Calculated results with some random noise added

Formula & Symmetry & System & Functional & Remark & E$_{b}$ (positive if bound) for C$_{\mathrm{O}}^{-2}$ + C$_{\mathrm{O}}^{+1}$ -> (C$_{\mathrm{O}}$–C$_{\mathrm{O}}$)$^{-1}$ [eV] \\
\hline
monoclinic HfO$_{2}$ & P2$_{1}$/c & oxygen-site carbon paired with oxygen-site carbon & approximate HSE & a level of C_O–C_O may be missing & 4.05 \\